Output of a DFT surrogate for real and hypothetical materials:

compound, symmetry, case, theory, remark, result
CsZnPO₄, P2₁, -, ML-r2SCAN shifted to the HSE06 gap, -, limiting efficiency of a 0.5-micrometre-thick solar cell based on the direct absorption spectrum 0 %
Hg₃Y₂S₆, R3, -, ML-r2SCAN+rVV10, -, V/N 25 Å³ per atom
Mn₅V₄Se₄, C2/m, -, ML-r²SCAN, -, degree of spin polarization of the current 1 %
Ti₂Ni₂AlSb, I4̄2d, -, ML-r2SCAN shifted to the HSE06 gap, -, refractive index n (λ → ∞) 4.6
LaTi₆Nb₂C₈, P2/m, -, ML-r²SCAN, -, interband ε2 at 5 eV 11
ZnSnAs₂, I4̄2d, "As-on-Zn antisite defect (As_Zn), Δμ at the growth limit of lowest defect ΔHf", ML-r2SCAN with HSE06 band edges, further charges may be stable, formation energy in the 0 charge state with the Fermi level at the valence band maximum 1.9 eV
GeSiB₂As₄O₁₃, P1, -, ML-r2SCAN shifted to the HSE06 gap, -, estimated absorption onset relative to the band gap 0.14 eV
Ho₄Fe₃Sb₂Te₄Se₈, I4̄2m, T = 300 K, ML-r2SCAN+rVV10, -, heat-capacity-weighted anharmonic linewidth-to-frequency ratio in percent 3.1